Crystal	Space group	Method	R(450 nm) [%]
Sn4RhZn2In	R-3m	ML-r²SCAN	67.1
Pt2GaBi	Pmc21	ML-r²SCAN	56.9